| crystal | method | remark | estimated E_Tauc [eV] |
|---|---|---|---|
| amorphous Te37Sb26S21Si16 | ML-r²SCAN with HSE06's shift | a learned potential made the glass; this method failed a lab check | 0.99 |
| amorphous La2O3-SiO2 (molar ratio 37:63) | ML-r²SCAN with HSE06's shift | a learned potential made the glass; this method failed a lab check | 6.12 |
| amorphous Si0.84Hf0.16O0.35N1.1 | ML-r²SCAN with HSE06's shift | a learned potential made the glass; this method failed a lab check | 3.91 |
| amorphous La2O3-Al2O3-ZrO2 (molar ratio 53.3:37.1:9.5) | ML-r²SCAN with HSE06's shift | a learned potential made the glass; this method failed a lab check | 5.47 |
| amorphous Hf0.74Mg0.26O1.12N0.41 | ML-r²SCAN with HSE06's shift | a learned potential made the glass; this method failed a lab check | 3.83 |
| amorphous Si68Ce17Y15 oxide | ML-r²SCAN with HSE06's shift | a learned potential made the glass; this method failed a lab check | 4.73 |
| amorphous Zr0.79Ba0.11Al0.1O1.34N0.33 | ML-r²SCAN with HSE06's shift | a learned potential made the glass; this method failed a lab check | 3.71 |
| amorphous GeO2-Ga2O3 (molar ratio 67.5:32.5) | ML-r²SCAN with HSE06's shift | a learned potential made the glass; this method failed a lab check | 3.78 |
| amorphous Se62As15Si13Sb10 | ML-r²SCAN with HSE06's shift | a learned potential made the glass; this method failed a lab check | 1.79 |
| amorphous W0.86La0.14O1.12N1.12 | ML-r²SCAN with HSE06's shift | a learned potential made the glass; this method failed a lab check | 3.00 |
| amorphous As6Ga94 | ML-r²SCAN with HSE06's shift | a learned potential made the glass; this method failed a lab check | 1.08 |
| amorphous La2O3-B2O3 (molar ratio 58:42) | ML-r²SCAN with HSE06's shift | a learned potential made the glass; this method failed a lab check | 5.83 |
| amorphous Ta2O5-TiO2-BaO (molar ratio 65.3:18.2:16.5) | ML-r²SCAN with HSE06's shift | a learned potential made the glass; this method failed a lab check | 4.52 |
| amorphous Y2O3-PbO-Al2O3 (molar ratio 36.4:48.5:15.2) | ML-r²SCAN with HSE06's shift | a learned potential made the glass; this method failed a lab check | 3.24 |
| amorphous B40Nb31Si29 oxide | ML-r²SCAN with HSE06's shift | a learned potential made the glass; this method failed a lab check | 4.67 |
| amorphous Si0.91Ti0.09O0.69N0.88 | ML-r²SCAN with HSE06's shift | a learned potential made the glass; this method failed a lab check | 3.54 |